strontium palladium titanium fluoride (SrPdTiF) in P4/nmm by ML-DFT (r2SCAN) => density 5.75 g/cm³
MgAg3In2 intermetallic in Cmmm by ML-DFT (r2SCAN) => plasmonic quality −ε1/ε2 at 633 nm 1.03
cerium molybdenum boride (CeMo3B2) in P6/mmm by ML-DFT (r2SCAN) => resistivity times mean free path along best axis 9.6 ×10⁻¹⁶ Ω m²
ScPt9In2 intermetallic in P4/mmm by ML-DFT (r2SCAN) => reflectance (550 nm) 64.1 %
MgIrSi2 in Cmcm by ML-DFT (r2SCAN) => elastic constant (C12) 94 GPa
UFePd2 intermetallic in P4/mmm by ML-DFT (r2SCAN) => largest atomic moment 2.92 μB
scandium zirconium arsenide (ScZr2As3) in C2/m by ML-DFT (r2SCAN) => interband ε2 (2 eV) 10.4
Ba2BeS3 in Pnma, (101) surface by ML-r2SCAN+rVV10 => estimated gap at face 2.11 eV